| compound | space group | theory | shear elastic modulus [GPa] |
|---|---|---|---|
| K3Cr(CN)6 | P2_1/c | ML-DFT-r2SCAN | 7.0 |